Estimated by a model fitted to DFT

{"compound": "Fm-3m LaSe(100) on C2/m BaBiO3(111)", "method": "surrogate r2SCAN+rVV10", "remark": "this method failed a lab check: work of separation", "interfacial work of separation [J/m2]": 3.25}
{"compound": "YbHg(100)/dicesium trisulfide (010) stack", "method": "surrogate r2SCAN+rVV10", "remark": "this method failed a lab check: work of separation", "interfacial work of separation [J/m2]": 1.4}
{"compound": "ErMg(110)/trititanium aluminide (101̄0) stack", "method": "surrogate r2SCAN+rVV10", "interfacial work of separation [J/m2]": 2.75}
{"compound": "P21/m ZrTe3(001) on R-3c GaF3(10-14)", "method": "surrogate r2SCAN+rVV10", "remark": "this method failed a lab check: work of separation", "interfacial work of separation [J/m2]": 0.38}
{"compound": "LaZn(110)/zinc silicon nitride (010) stack", "method": "surrogate r2SCAN+rVV10", "remark": "this method failed a lab check: work of separation", "interfacial work of separation [J/m2]": 2.26}
{"compound": "zinc(0001) coating on M′-fergusonite-structured yttrium tantalate (1̄11)", "method": "surrogate r2SCAN+rVV10", "remark": "this method failed a lab check: a work of adhesion's change between two substrates", "interfacial work of separation [J/m2]": 0.47}
{"compound": "cobalt monogermanide (110)/calcium selenide (100) stack", "method": "surrogate r2SCAN+rVV10", "remark": "this method failed a lab check: work of separation", "interfacial work of separation [J/m2]": 0.84}
{"compound": "sodium(110) coating on γ-LiAlO2-structured lithium aluminate (100)", "method": "surrogate r2SCAN+rVV10", "remark": "this method failed a lab check: a work of adhesion's change between two substrates", "interfacial work of separation [J/m2]": 0.31}
{"compound": "titanium carbide (100)/Cu₃Al(021) stack", "method": "surrogate r2SCAN+rVV10", "interfacial work of separation [J/m2]": 1.93}
{"compound": "magnesium(0001) coating on α-MoB-structured tungsten monoboride (112)", "method": "surrogate r2SCAN+rVV10", "remark": "this method has passed no lab check, and failed one on pairs that react", "interfacial work of separation [J/m2]": 2.37}
{"compound": "LaRu₂(110)/yttrium orthoferrite (001) stack", "method": "surrogate r2SCAN+rVV10", "remark": "this method failed a lab check: work of separation", "interfacial work of separation [J/m2]": 2.63}
{"compound": "TmAu(100)/Nb₂₁S₈(100) stack", "method": "surrogate r2SCAN+rVV10", "interfacial work of separation [J/m2]": 2.91}